ML estimates for materials that may not exist (not simulated directly):

Formula  Symmetry  Functional  Result
Ti3ZnSi2C4N2  P21/m  ML-DFT-r2SCAN  F<sub>vib</sub>(298 K) 69 meV/atom
La<sub>2</sub>RuMn<sub>3</sub>Ge<sub>4</sub>  P-4m2, No. 115  ML-DFT-r2SCAN  single-crystal elastic constant C33 151 GPa
Hf<sub>5</sub>WSn<sub>3</sub>  P6<sub>3</sub>/mcm, No. 193  ML-DFT-r2SCAN  plasma frequency along the direction where it is highest 3.11 eV
Mg<sub>3</sub>Pd<sub>4</sub>In  I4/mmm, No. 139  ML-DFT-r2SCAN  bulk modulus of elasticity 112 GPa
La3Y6BiMoO18  R-3  ML-DFT-r2SCAN  estimated dE_g^dir/d ln V 2.08 eV
Cs<sub>3</sub>Sb<sub>2</sub>H<sub>9</sub>  P1, No. 1  ML-r2SCAN+SOC  k-linear spin-splitting coefficient of the valence band 0.1050 eV Å
CaIn2As2  Imm2  ML-DFT-r2SCAN  DFT+SOC formation energy -0.68 eV per atom
Sr<sub>2</sub>BiGaO<sub>6</sub>  Fm-3m, No. 225  ML-DFT-r2SCAN  tensile modulus 204 GPa